Estimates, from a fitted model

Columns: ML-estimated Debye temperature [K]; ML-estimated melting point [kelvins]
Ti4SiB2Mo11, 477 2272
LaAl2CGe, 401 1660
Li3NbZn2O6 [C2/m], 502 1520
Sc2Cl3, 305 1086
NdPdAs2, 266 1512
ZrB2N [R-3m], 850 2647
Cs2GeBr4, 121 732
CeNi4As2, 335 1472
YbMn2SbBi0.75Pb0.25, 192 1266
TaYbS4 [I41/acd], 244 1635
Tl3As4Se3S3, 153 659
ErV2Si2, 425 2161
Ti2AlC0.66N0.34 [P63/mmc], 714 2300
CeGe4Ti2, 360 1721
Zn4GeSb2As2, 270 970
In0.96Ga0.04Ag1.75Sb5.75Se11, 171 820